Machine-learning estimates, not calculations

Formula  Symmetry  Case  Functional  Remark  Transition level (5+/3+) above Ev [eV]
monoclinic HfO₂  P2₁/c  P-vacancy pair (P_O–V_Hf)  ML-HSE06 hybrid DFT  shallow levels aren't counted  1.25